Formula	Symmetry	Method	Elastic constant (C12) [GPa]
CdZnTeSe	I212121	ML-r²SCAN+rVV10 and r²SCAN	43